Estimated by a model fitted to DFT

Bi$_4$Ge$_3$O$_{12}$(110) on a ZnTe(110) substrate
functional: ML-r2SCAN+rVV10
work per unit area to separate the interface into two free surfaces: 0.48 J m⁻²

Pm-3m TiRu(100) on C2/m Nb2Se(100)
functional: ML-r2SCAN+rVV10
work per unit area to separate the interface into two free surfaces: 3.17 J m⁻²